Estimates, from a fitted model

For each compound: ML-estimated band gap [electronvolts]; ML-estimated shear modulus [GPa]
Ga3Se2IO11 | 4.1, 24.0
lithium silver gallium selenide Li0.63Ag0.37GaSe2 | 2.4, 18.8
praseodymium vanadium sulfide PrVS4 (I4_1/amd) | 1.5, 20.2
Na1.75Li0.25SrMnV2O8 | 2.1, 35.6
CaFCl0.9I0.1 | 7.3, 25.0
Fe3GeTe6 | 0.25, 20.8
Rb2Sr6Nb2In2O15 | 4.1, 49.0
Na4Re2OCl9.9Br0.1 | 1.7, 8.4